Estimates, from a fitted model

For each compound: ML-estimated band gap [eV]; ML-estimated thermal conductivity k [W/(cm K)]; ML-estimated atomic volume [Å³/atom]
Rb₀.₉₇K₀.₀₃Br 7.0 0.021 41
NaBaSm₅O₉ 4.8 0.012 15.4
Ba₀.₉₂Sr₀.₀₈CeI₄ 2.4 0.0052 40
Ta11Mn5O30 2.8 0.032 11.7
Ga3AsP2 2.1 0.26 21
Cs2Al2Te5 1.9 0.0066 39
In0.48Ga0.52As 0.78 0.10 25
Y₂Se₂.₇₆O₀.₂₄ 2.0 0.015 24
CaMgSiSe₄ 3.1 0.013 25
KAlTe2 2.7 0.012 32
Cs₃NdAg₄Sn₂Cl₁₈ 3.2 0.0026 29
TiZn(RhN₂)₂ 1.1 0.13 10.8
CeP2BiO8 3.3 0.022 13.2
Cu2Sb2Se3O2 0.9 0.012 19.2
Cs2PdBr4 1.9 0.0079 42
Pr₂P₆S₃O₂₇ 7.4 0.022 13.1
Cs₀.₂₆K₀.₇₄F 10.2 0.019 21
Na₂CdO₂ 2.9 0.047 14.0
CsMg₀.₂₆W₁.₇₄O₆ 3.5 0.016 15.5
Br₀.₃Cl₂.₇NbO 2.8 0.009 24
Lu₀.₄Gd₀.₆VO₄ 3.6 0.067 13.5
NaPrS₃ 2.3 0.011 24
NaCs₂InI₆ 2.2 0.0036 44
trigonal Dy₁.₉₆Sm₀.₀₄O₂CN₂ (P-3m1) 4.5 0.048 14.1